# Estimates from a network trained on simulations for materials that may not exist (not simulated directly)

Sr3OSe (#15) | ML-HSE | predicted VBM–CBM gap: 0.00 eV
amorphous Se73Ga25Te2 | ML-r2SCAN+rVV10 (remark: a learned potential made the glass) | formation energy per atom: -0.31 eV atom⁻¹
K2UO5B (#63), (001) surface, from the bulk band edges | ML-HSE | ionization potential: 4.35 eV
CsHo2KSe4 (#63) | ML-r²SCAN | κ_L (avg., isotopically pure, 300 K, r2SCAN-BTE): 1.69 W m⁻¹ K⁻¹
iridium oxide (110) [P4_2/mnm] on a calcium oxide (100) [Fm-3m] substrate | ML-r2SCAN+rVV10 with HSE06 band edges (remark: this method failed a lab check) | n-type barrier height: 3.98 eV
Ga3ZnSc2 (#149) | ML-r²SCAN | B_0: 89 GPa
AlZnAuTi (#47), (102) surface | ML-r²SCAN | E_vac − E_F: 4.20 eV
Mg6ScCa5 (#71) | ML-GGA-PBEsol | B_0: 29.2 GPa
bismuth oxyselenide (101) [I4/mmm]/zinc gallate (100) [Fd-3m] junction | ML-r2SCAN+rVV10 (remark: this method failed a lab check) | work of interfacial separation: 1.33 J/m^2
MoMgSr2O6 (#14), V_{O}, optimal growth conditions for forming the defect | ML-r2SCAN with HSE06 band edges (remark: further charges may be stable) | formation energy with the Fermi level at midgap: -1.64 eV
CdAsO3 (#2), (102) surface | ML-r²SCAN | ionization potential: 6.70 eV
indium phosphide (110) covered by zirconium | ML-r²SCAN | energy per unit interface area: -2.45 J/m^2
Ti3Bi6TeO18 (#1), N_{O} | ML-DD-RSH-CAM (remark: further charges may be stable) | (1−/0) charge transition level above the VBM: 2.19 eV
ordered Ni2Sn0.5Ge0.5 (#11) | ML-r²SCAN | shear modulus of elasticity: 48.2 GPa
1L-SnSe/gallium(010) | ML-r2SCAN+rVV10 with HSE06 band edges (remark: this method failed a lab check) | n-type barrier height: 0.71 eV
amorphous B55Lu45 (ρ = 2.283 g/cm³) | ML-r2SCAN+rVV10 (remark: a learned potential made the glass) | formation energy per atom: -0.31 eV atom⁻¹